Surrogate-model predictions

ML-estimated HSE06 run on baddeleyite-type HfO2, Ni_Hf-W_Hf pair finished: E_B (neutral) = 4.18 eV
estimated HSE06 run on 4H-SiC, Be_i-Li_i pair finished: fixed-charge binding energy (q = +1) = 0.72 eV